- HgSbF6Br (P1): ML-r2SCAN + SOC CB spin splitting 0 meV
- Y4PtCa5 (P4/mmm): ML-r2SCAN meta-GGA longitudinal wave velocity 3.8 km/s
- Y3ZrSbP3C4 (P3m1): ML-r2SCAN meta-GGA cohesive energy 5.9 eV atom⁻¹
- In0.875Ga0.125As/AlAs0.5Sb0.5 on InP(110): ML-HSE06 + SOC predicted Eg(AlAs0.5Sb0.5) 1.5 eV
- Cu3Zn2Ca3TeO13 (P21/c): ML-r2SCAN+U S-wave velocity VS 3.1 km/s
- AlCoOs2 (I4/mmm): ML-r2SCAN meta-GGA resistivity × MFP along the best axis 9 ×10⁻¹⁶ Ω m²
- hexagonal CdBr2(0001)/SiC(100) [F-43m] stack: ML-r2SCAN+rVV10 interfacial dipole shift -0.8 eV
- Tl3Sc3RbF13 (Pm): ML-r2SCAN shifted to the HSE06 gap Abbe number 39
- ZnPdBa3 (P21/m): ML-r2SCAN meta-GGA vF,rms 2.8 ×10⁵ m/s
- CaZr2RuIn2 (P4/mmm): ML-r2SCAN meta-GGA solar energy absorption of an opaque layer 47 %
- Ag7O11P (Fmm2): ML-r2SCAN meta-GGA smallest eigenvalue of the unscreened plasma frequency tensor 1.3 eV
- Nb2AuPSe10 (Pnma): ML-r2SCAN + SOC SOC-induced spin-splitting parameter α (conduction band) 0.000 eV Å